Surrogate-model predictions for materials that may not exist (not calculations):

ML-r2SCAN run on NdPtSn2Ga (space group Imm2) finished: reflectivity (633 nm) = 59 %
ML-r2SCAN run on La2RuNbIn4 (space group Amm2) finished: reflectivity (633 nm) = 53 %